Output of a DFT surrogate for known or invented materials (not simulated directly).

## Na₅VO₄F₂ (Amm2)
ML-r2SCAN results
electronic permittivity: 2.35

## V₃SiO₄ (P-6m2)
ML-r2SCAN results
electronic permittivity by r2SCAN: 12.4

## Sn₂VO₆ (C2/c)
ML-HSE06 results
electronic permittivity: 4.56

## ScGeS₃ (P1)
ML-r2SCAN results
electronic permittivity by r2SCAN: 6.66